Values estimated by a neural network for materials that may not exist.

* CdS(111)A [F$\bar{4}$3m] covered by InGaP$_2$(100) [P$\bar{4}$m2] [zincblende (110)]: ML-r2SCAN+rVV10 (remark: this method failed a lab check) work per unit area to separate the interface into two free surfaces 0.88 J/m²
* Ba2ZnV2O8 (P21/c), (11-1) surface, from the bulk band edges: ML-HSE06 VBM depth below vacuum 7.62 eV
* glassy Se$_{53}$As$_{31}$Si$_{16}$: an ML model of a learned potential ρ$_{mass}$ 3.66 g/cm³
* InP(111)B [F$\bar{4}$3m] covered by RbGeI$_3$(110) [Pm$\bar{3}$m], fit 2: ML-r2SCAN+rVV10 (remark: this method failed a lab check) work per unit area to separate the interface into two free surfaces 0.45 J/m²
* ClBiF$_5$ (#15): ML-r2SCAN predicted band gap 1.91 eV
* GeSb$_2$Te$_4$(0001) [R$\bar{3}$m] with a Ca$_2$Si(100) [Pnma] overlayer, fit 2: ML-r2SCAN+rVV10 with HSE06 band edges valence band discontinuity ΔE$_v$ (positive if higher in Ca$_2$Si) 0.30 eV
* h-BN monolayer supported on Ir(100): ML-r2SCAN+rVV10 with HSE06 band edges (remark: this method failed a lab check) Schottky barrier Φ$_n$ 3.79 eV
* Ca$_3$La$_{14}$Mg$_{16}$Zn$_4$Ag$_3$ (#99): ML-r2SCAN predicted band gap 0.00 eV
* MoS$_2$ monolayer supported on Co(10$\bar{1}$0): ML-r2SCAN+rVV10 work per unit area to rigidly separate the interface 1.35 J/m²
* glassy Mg$_{0.65}$Sc$_{0.35}$O$_{0.81}$N$_{0.24}$: ML-r2SCAN (remark: a learned potential made the glass) predicted electronic band gap taking tail states into account 2.63 eV
* Al31Ge16BS16 (P2), (001) surface: ML-r2SCAN specific surface energy 0.83 J/m²
* Cs$_2$TiSnMo$_2$O$_8$(AsO$_4$)$_2$ (#2), (2$\bar{1}$2) surface: ML-r2SCAN specific surface energy 0.35 J/m²
* Mg$_3$TiPd$_{12}$ (#123): ML-r2SCAN predicted band gap 0.00 eV
* Sc2Ba (P63/mmc), (0001) surface: ML-r2SCAN+rVV10 work function 2.66 eV
* CaSe$_2$ (#62): ML-r2SCAN+rVV10 bulk elastic modulus 49.8 GPa
* ZrS$_3$ (#63), fluorine on the sulfur site (F$_\text{S}$): ML-HSE06 (remark: further charges may be stable) transition level ε(0/-1) measured from the VBM 1.64 eV
* Ti7VGa4H12 (P3): ML-r2SCAN predicted band gap 0.00 eV
* MoTe$_2$ monolayer supported on NiAl(110): ML-r2SCAN+rVV10 with HSE06 band edges (remark: this method failed a lab check) Schottky barrier Φ$_n$ 0.54 eV
* MgAg on GaP(110): ML-r2SCAN with HSE06 band edges (remark: this method failed a lab check) Schottky barrier Φ$_n$ 1.28 eV
* glassy Ge$_{47}$Se$_{27}$S$_{14}$Ga$_{12}$: ML-r2SCAN+D3 (remark: a learned potential made the glass) ΔE$_{form}$ -0.18 eV/atom
* NaHoF4 (P-1): ML-HSE06 (remark: 4f levels left out) predicted band gap 9.32 eV
* Pt$_2$TiGe (#62), (101) surface: ML-RPBE oxygen adsorption energy calculated with the RPBE functional -1.17 eV
* amorphous In66Zn18Cr12Si4 oxide: ML-r2SCAN+rVV10 (remark: a learned potential made the glass) per-atom formation energy -1.93 eV/atom
* amorphous B61Cu26Al13 oxide: ML-r2SCAN+rVV10 (remark: a learned potential made the glass) mass density ρ$_m$ 2.82 g/cm³